Surrogate-model predictions

According to ML-predicted r²SCAN+rVV10, zircon-structured HfSiO4(101) covered by AgMg(110) (remark: this method failed a lab check: a work of adhesion's change between two substrates) has an ideal work of separation of 1.4 J m⁻². According to ML-predicted r²SCAN+rVV10, cubic ScAl3(111) on cubic TmAu(111) has an ideal work of separation of 2.3 J m⁻². According to ML-predicted r²SCAN+rVV10, Ti-terminated orthorhombic perovskite-structured CaTiO3(010) covered by Cu(111) (remark: this method failed a lab check: a work of adhesion's change between two substrates) has an ideal work of separation of 1.1 J m⁻². According to ML-predicted r²SCAN+rVV10, hexagonal SrPd5(0001) on fcc Au(111) has an ideal work of separation of 2.8 J m⁻². At the ML-predicted r²SCAN+rVV10 level, orthorhombic Ru5Si3(100) on orthorhombic BaBr2(001) (remark: this method failed a lab check: work of separation) shows an ideal work of separation of 0.8 J m⁻². At the ML-predicted r²SCAN+rVV10 level, cubic ZnSe(110) on orthorhombic PdS2(001) shows an ideal work of separation of 0.3 J m⁻². At the ML-predicted r²SCAN+rVV10 level, cubic PdCu3(110) on C15 PrMg2(110) shows an ideal work of separation of 3.1 J m⁻². At the ML-predicted r²SCAN+rVV10 level, tetragonal Sn(110) on tetragonal BaHfN2(001) (remark: this method failed a lab check: work of separation) shows an ideal work of separation of 1 J m⁻².